amorphous As₂₃Sb₃₉Te₃₀S₈ by ML-r2SCAN+rVV10 (remark: a learned potential made the glass) → Young's modulus 24.4 GPa
amorphous Sr45N39Ti16 oxide by ML-r2SCAN+rVV10 (remark: a learned potential made the glass) → Young's modulus 47.0 GPa
amorphous (Bi₂O₃)₀.₈₅(Ta₂O₅)₀.₁₅ by ML-r2SCAN+rVV10 (remark: a learned potential made the glass) → Young's modulus 48.2 GPa
amorphous Mo53B25Ti11W11 by ML-DFT-r2SCAN (remark: a learned potential made the glass; the modulus is about 15% above a fully relaxed glass's) → Young's modulus 218 GPa